Estimates for ideal, clean interfaces

surrogate r2SCAN+rVV10 run on P42/mnm RuO2(100) on R-3c Ga2O3(10-11) (remark: this method failed a lab check: work of separation) finished: separation work = 1.8 J/m^2
surrogate r2SCAN+rVV10 run on I4/mmm Rb2CaH4(001) on Pnnm RuAs2(101) finished: separation work = 0.6 J/m^2
surrogate r2SCAN+rVV10 run on fcc Co (111)/cubic ScSb (100) finished: separation work = 2.3 J/m^2
surrogate r2SCAN+rVV10 run on tetragonal Zr2Ni (101)/trigonal TiTe2 (0001) finished: separation work = 1.9 J/m^2
surrogate r2SCAN+rVV10 run on AlB2-type YSi2 (10-11)/tetragonal TaAs (101) finished: separation work = 2.1 J/m^2
surrogate r2SCAN+rVV10 run on monoclinic Ni3Sn4 (100)/D022 NbGa3 (001) finished: separation work = 2.7 J/m^2
surrogate r2SCAN+rVV10 run on MAX-phase Ti2AlN (0001)/tetragonal RbAgO (101) (remark: this method failed a lab check: work of separation) finished: separation work = 2.9 J/m^2
surrogate r2SCAN+rVV10 run on rhombohedral RbHoS2 (0001)/tetragonal K2HgO2 (110) finished: separation work = 0.2 J/m^2